Estimated by a model fitted to DFT

[ML-estimated r²SCAN+rVV10] α-Al(110)/trirutile magnesium antimonate (101) interface (remark: this method failed a lab check: work of separation): interfacial work of separation = 2.87 J m-2
[ML-estimated r²SCAN+rVV10] Cmcm HfSi2(010) on C2/m GaTe(20-1) (remark: this method failed a lab check: work of separation): interfacial work of separation = 0.87 J m-2
[ML-estimated r²SCAN+rVV10] Fm-3m Al(110) on Fm-3m MgS(100) (remark: this method failed a lab check: work of separation): interfacial work of separation = 0.42 J m-2
[ML-estimated r²SCAN+rVV10] hexagonal chromium disilicide (10-10)/B1 sodium iodide (100) interface: interfacial work of separation = 0.65 J m-2
[ML-estimated r²SCAN+rVV10] tetragonal Zr3Te(100)/tetragonal Si3Ge(110) [diamond structure (100)] interface (remark: this method failed a lab check: work of separation): interfacial work of separation = 3.34 J m-2
[ML-estimated r²SCAN+rVV10] cubic titanium carbide (100)/cubic magnesium ditelluride (100) interface (remark: this method failed a lab check: work of separation): interfacial work of separation = 0.86 J m-2
[ML-estimated r²SCAN+rVV10] Pm-3m NbIr3(110) on Fm-3m LiH(100) (remark: this method failed a lab check: work of separation): interfacial work of separation = 2.82 J m-2
[ML-estimated r²SCAN+rVV10] hexagonal vanadium diboride (10-11)/anti-ThCr2Si2-type Gd2BiO2(001) interface: interfacial work of separation = 2.66 J m-2
[ML-estimated r²SCAN+rVV10] hexagonal titanium(0001)/tetragonal Sm2O2Te(103) interface (remark: this method failed a lab check: work of separation): interfacial work of separation = 2.31 J m-2
[ML-estimated r²SCAN+rVV10] I4/mmm Ba2ZrS4(001) on Pnnm RuSb2(010): interfacial work of separation = 0.49 J m-2
[ML-estimated r²SCAN+rVV10] Cmcm Y3Ge4(001) on I-42m Cu2ZnGeS4(001) (remark: this method failed a lab check: work of separation): interfacial work of separation = 1.67 J m-2
[ML-estimated r²SCAN+rVV10] Zr(0001) on B-ended Ta2B(001) (CuAl2 structure) (remark: this method has passed no lab check, and failed one on pairs that react): interfacial work of separation = 4.6 J m-2